Estimates, from a fitted model

For each compound: ML-estimated enthalpy of formation [eV per atom]; ML-estimated mean atomic volume [Å³/atom]; ML-estimated shear modulus [GPa]; ML-estimated point of fusion [K]
intermetallic Ho2Al17 = -0.21, 18.0, 45, 1193
potassium indium iodide (KInI4) = -0.96, 45, 4.9, 599
indium(II) chloride = -1.19, 29, 6.9, 525
Li2SnCl6 = -1.59, 23, 10, 651
Te6Cl2S11 = -0.08, 26, 10, 547
Fe1 O8 Rb1 S2 = -1.77, 14.2, 25, 1002
cerium arsenide (Ce4As3) = -1.43, 27, 36, 2062
Ni2 S4 Si1 = -0.63, 16.5, 40, 1334